Machine-learning estimates, not calculations

Task: estimate the ML-r2SCAN+rVV10 result for Im-3m W(110) on F-43m GaSb(110) (remark: this method failed a lab check: work of separation).
Answer: work of separation per unit area 2.59 J m⁻²

Q: What does ML-r2SCAN+rVV10 give for the YAlO₃(001) (orthorhombic perovskite type)/RuAl(110) interface (remark: this method failed a lab check: a work of adhesion's change between two substrates)?
A: The interface separation energy is 1.74 J m⁻².